These calculated values have been blurred a little, so none is exact.

Note that the approximate HSE binding energy of the complex for neutral pair from neutral constituents (positive means attraction) for S on As's site next to interstitial H in zinc-blende GaAs (F-43m) is 1.74 eV.
According to approximate r2SCAN+rVV10, the work of interfacial separation for I41/a CaMoO4(001) on Pnna GeAsSe(001) equals 0.2 J/m².
For reference, the approximate r²SCAN solute segregation energy at the strongest trapping site for B in Ni at 500 K is -2.01 eV.
The approximate HSE data give the binding energy of the complex for neutral pair from neutral constituents (positive means attraction) for the Zn$_{\mathrm{Ga}}$–Be$_{\mathrm{Ga}}$ pair in beta-Ga$_2$O$_3$ (C2/m) as about 0.9 eV.
If approximate PBE0 is used for the O$_{\mathrm{i}}$–V$_{\mathrm{Si}}$ pair in beta-Si$_3$N$_4$ (P6$_3$/m) (remark: the host may rearrange around v_Si–O_i(-5); v_Si–O_i(-5) may not be converged; the host may rearrange around v_Si–O_i(-6); v_Si–O_i(-6) may not be converged; v_Si–O_i can rearrange into a lower defect), the resulting E(-6/-5) - E$_{VBM}$ is 4.7 eV.
The table lists the approximate r2SCAN+rVV10 with HSE06 band edges electron barrier from the bottom layer into the top layer for BiOCl on SnS as -2.08 eV.
At the approximate r2SCAN+rVV10 level, the energy per unit area to separate the interface into unrelaxed slabs for TiTe$_2$/single-layer InSe is 0.1 J/m².
Approximate HSE06 + SOC predicts the hole barrier from the first layer into the second layer for the junction between HgMgSe (Hg content 68.75%) and CdSe grown on GaSb(001) to be about -0.05 eV.
With approximate r2SCAN+rVV10 with HSE06 band edges, the hole barrier from the bottom layer into the top layer for monolayer ZrSSe stacked on monolayer SnS (remark: unreliable, as it has next to no gap; this method failed a lab check: barrier for holes) is about 0.31 eV.
The energy per unit area to separate the interface into unrelaxed slabs obtained with approximate r2SCAN+rVV10 for monolayer α-In2Se3 (tetrahedral In down) on NiSi2(111) is about 0.3 J/m².
In the approximate HSE description of the Y$_{\mathrm{Al}}$–C$_{\mathrm{Al}}$ pair in alpha-Al$_2$O$_3$ (R$\bar{3}$c) (remark: the host may rearrange around C_Al–Y_Al(+3)), the E(+2/+3) - E$_{VBM}$ is 0.01 eV.
Note on Au (111)/single-layer WSi$_2$N$_4$: energy per unit area to separate the interface into unrelaxed slabs with approximate r2SCAN+rVV10 is 0.3 J/m².
We report the approximate HSE E$_{CBM}$ - E(+3/+4) for the N$_{\mathrm{O}}$–La$_{\mathrm{Zr}}$ pair in ZrSiO$_4$ (I4$_1$/amd) (remark: La_Zr–N_O(+4) may not be converged; La_Zr–N_O(+3) may not be converged; the host may rearrange around La_Zr–N_O(+3); the host may rearrange around La_Zr–N_O(+4)) as 5.67 eV.
